Crystal, Symmetry, Case, Method, Remark, Result
Pt13Y16La4Ba, Pmmm, -, ML-r2SCAN meta-GGA, -, absorptive part of the interband relative permittivity at 1.25 eV 23
Rh8PdCo2, C2/m, -, ML-r2SCAN meta-GGA, -, degree of transport spin polarisation -9 %
La2MgS4, Cccm, at a temperature of 300 K, ML-r2SCAN meta-GGA, -, percent of lattice heat conduction due to interband phonon tunneling 14
NiPt2YSi, P4/nmm, -, ML-r2SCAN meta-GGA, -, lowest volume plasmon energy E_p 16 eV
InIr4Te8, F-43m, -, ML-r²SCAN+rVV10, -, reflectivity at 450 nm 40 %
amorphous As16Ge40Te44, -, -, ML-r²SCAN+rVV10, a learned potential made the glass, average number of nearest neighbors per atom 3
ordered ZnTe0.5S0.5, P-4m2, -, ML-r²SCAN+rVV10 and r²SCAN, -, maximum longitudinal piezoelectric strain constant 1 pC/N
C15H16N2O2, P-1, -, ML-r²SCAN+rVV10 shifted to the HSE06 gap, -, ideal PCE at 0.5 μm absorber thickness (direct transitions only) 1 %
Ba7TiSb4S15, I4/mcm, -, ML-r²SCAN+rVV10 shifted to the HSE06 gap, -, estimated excess of the optical onset over the energy gap 0.14 eV
Pb3Pt2Ra6, P3112, -, ML-r²SCAN+rVV10, -, modulus of elasticity in tension 30 GPa
NiLa2Sc2, P4/mmm, -, ML-r2SCAN meta-GGA, -, density of states at the Fermi energy 1.2 per eV per atom
V3Pd2OS6, P-62m, -, ML-r2SCAN meta-GGA, -, absorption cross section per unit volume of a small sphere in water from 700 to 1350 nm 6.0 μm²/μm³
GaCu2Sc3, P-3m1, -, ML-r2SCAN meta-GGA, -, Pugh's ratio B/G 2.1
Ru(0001) deposited on fluorite-type SrF2(110), -, -, ML-r²SCAN+rVV10, this method failed a lab check, adhesion work (no more than twice the surface energy of the metal) 0.6 J/m²
VLuSr2O6, C2/m, -, ML-r2SCAN meta-GGA, -, splitting of the top two valence bands 0.02 eV
Co3YO6, C2/m, -, ML-r²SCAN+U, -, α_e 15 Å³ per formula unit
U2K2CsPS10, P21/c, -, ML-HSE06 hybrid DFT, -, estimated min. direct gap (incl. SOC) 2.2 eV
Ba2RaS3, P-3m1, -, ML-r²SCAN and r²SCAN+rVV10, -, Δn 0.01
Au5Pd6V, Cmmm, -, ML-r2SCAN meta-GGA, -, reflectivity at 450 nm 62 %
antifluorite Be2C, -, -, ML-r²SCAN + SOC, -, valence-band spin-splitting strength α_v 0.000 eV Å
Hf2CBi, P63/mmc, -, ML-GGA-PBEsol, -, modulus of elasticity in tension 156 GPa
Zn2AgCs2F7, I4/mmm, -, ML-r²SCAN shifted to the HSE06 gap, -, long-wavelength refractive index 1.58
HfCu4Te4, P-43m, "Te_i, under the most favorable growth conditions for the defect", ML-r²SCAN with HSE06 band edges, further charges may be stable, E_form at the VBM (q = +2) 2.4 eV
PdS2, Pa-3, -, ML-r2SCAN meta-GGA, -, 44 component of the elastic stiffness tensor in Voigt notation 24 GPa
Rb3BiP2O8, P-3m1, -, ML-r²SCAN shifted to the HSE06 gap, -, long-wavelength refractive index 1.7
(20-1) Ga2Ag2Se3Te surface, C2, from the bulk band edges, ML-HSE06 hybrid DFT, -, CBM depth below vacuum 4.5 eV
MgI2, Iba2, -, ML-r²SCAN+U+rVV10, -, atomic volume 39 Å^3/atom
Zn2MgBaO4, I-42m, -, ML-r²SCAN shifted to the HSE06 gap, -, refractive index at 589 nm 1.9
Tb2CoMn2, C2/m, -, ML-r2SCAN meta-GGA, -, absorptive part of the interband relative permittivity at 1 eV 36
V12Cl13, R-3, -, ML-r2SCAN meta-GGA, -, J_s 0.01 T
CoPd4Mg5, Cmmm, -, ML-r2SCAN meta-GGA, -, modulus of elasticity in tension 115 GPa
Mo2PtB, P63/mmc, -, ML-r2SCAN meta-GGA, -, reflectivity at 650 nm 61 %